Estimates for ideal, clean interfaces

Crystal, Functional, Remark, Result
orthorhombic Pd3Te2(021) on trigonal SrMg2As2(0001), ML-r2SCAN+rVV10, this method failed a lab check: work of separation, ideal work of separation (W_sep) 1.24 J/m²
orthorhombic Ta3S2(010) on cubic AuZn(110), ML-r2SCAN+rVV10, -, ideal work of separation (W_sep) 0.75 J/m²
cubic PdSb2(111) on hexagonal GaS(0001), ML-r2SCAN+rVV10, this method failed a lab check: work of separation, ideal work of separation (W_sep) 0.51 J/m²
Co(0001) deposited on ReO3(110), ML-r2SCAN+rVV10, "this method has passed no lab check, and failed one on pairs that react", separation work 1.49 J/m²
Cd(0001) deposited on LiGaO2(010), ML-r2SCAN+rVV10, this method failed a lab check: a work of adhesion's change between two substrates, separation work 0.66 J/m²
tetragonal Cu2HgGeS4(110) on trigonal HfS2(0001), ML-r2SCAN+rVV10, -, ideal work of separation (W_sep) 0.24 J/m²
cubic Na(100) on orthorhombic Ag2SeO4(001), ML-r2SCAN+rVV10, this method failed a lab check: work of separation, ideal work of separation (W_sep) 1.35 J/m²
tetragonal TiSb2(101) on tetragonal W2B(001), ML-r2SCAN+rVV10, -, ideal work of separation (W_sep) 3.67 J/m²
P63/mmc Ti3Al(0001) on Fm-3m Rb2Te(111), ML-r2SCAN+rVV10, this method failed a lab check: work of separation, ideal work of separation (W_sep) 0.96 J/m²
I-42d AgAlSe2(101) on I-42d MgGeP2(101), ML-r2SCAN+rVV10, -, ideal work of separation (W_sep) 0.96 J/m²
cubic TmAu(110) on cubic Li2S(111), ML-r2SCAN+rVV10, this method failed a lab check: work of separation, ideal work of separation (W_sep) 0.8 J/m²
P4/nmm LaOCl(001) on I4/mmm Ca4As2O(001), ML-r2SCAN+rVV10, -, ideal work of separation (W_sep) 0.27 J/m²